Neural-network predictions (not first-principles results).

ScPSe3 (R-3) by ML-r2SCAN+rVV10 => estimated band gap 1.32 eV
Ba7La2MgIr2Au3 (#1) by ML-DFT (r2SCAN) => estimated band gap 0.00 eV
NbVZnFe3Ni10 (#42) by ML-DFT (r2SCAN) => estimated band gap 0.00 eV
Sc16W15N48S (#146) by ML-DFT (r2SCAN) => estimated band gap 1.68 eV
NbAl17Rh14Au7 (#62) by ML-DFT (r2SCAN) => estimated band gap 0.00 eV
Nb6TeSe2 (C2/m) by ML-r2SCAN+rVV10 => estimated band gap 0.00 eV
SrLa2Mn12Si6 (#204) by ML-DFT (PBEsol) => estimated band gap 0.00 eV
ZnLa2O4 (#62) by ML-DFT (r2SCAN) => estimated band gap 3.45 eV